Predictions of a model fitted to DFT for real and hypothetical materials

crystal  symmetry  case  method  result
Fe4 Hg3 S5 (001)  P1, triclinic  -  ML-r2SCAN  specific surface energy 0.18 J/m^2
YTaO4  P21/c  neutral Y vacancy, Y-rich  ML-r2SCAN  formation enthalpy 14.25 eV
Cd3 O7 Pb2  Cmc21, orthorhombic  -  ML-r2SCAN  B0 134 GPa
film of TaPt3 on AlN (10-10)  -  -  ML-r2SCAN  interface energy 2.31 J/m^2